| crystal | space group | case | functional | remark | result |
|---|---|---|---|---|---|
| Sc₃SnS₆ | R3̄, No. 148 | - | ML-r2SCAN shifted to the HSE06 gap | - | refractive index at 589 nm (along c) 2.95 |
| Ta₂Ag₃AsSe₄S₃ | C2, No. 5 | - | ML-DFT-r2SCAN | - | elastic constant (C12) 28 GPa |
| ErCu₃O₂(SO₃)₂Cl | Pmmn, No. 59 | - | ML-DFT-r2SCAN | - | density 5.00 g/cm³ |
| Ta5Sn3As | P63/mcm | - | ML-DFT-r2SCAN | - | interband ε2 (3 eV) 14.5 |
| ZnGa₂SnP₄ | Pmn2₁, No. 31 | point defect Al_Zn, in the growth environment that most promotes this defect | ML-r2SCAN with HSE06 band edges | further charges may be stable | formation energy with Fermi level at valence band top (charge +1) -0.75 eV |
| IrAsS | Pca21 | - | ML-DFT-r2SCAN | - | widest phonon gap 36 cm-1 |
| ZnGd2SnO6 | R3 | - | ML-r2SCAN+rVV10 | - | cohesive energy 5.92 eV/atom |
| MgBaV₂O₆ | Cm, No. 8 | - | ML-r2SCAN+U | - | predicted gap slope with log volume 1.76 eV |